Formula  Space group  Theory  Result
Se13H14O3  C2/m  ML-r2SCAN+rVV10 shifted to the HSE06 gap  real refractive index (589 nm) 2.54
Sb7H2CN11  C2/m, #12  ML-r2SCAN+rVV10  hydrostatic pressure coefficient of the energy gap -56 meV/GPa
CoBi4O7  Cmcm  ML-r2SCAN+U  elastic constant C12 40 GPa
YAg2Ir2  P4/nmm  ML-r²SCAN  ε2^inter(5 eV) 6.82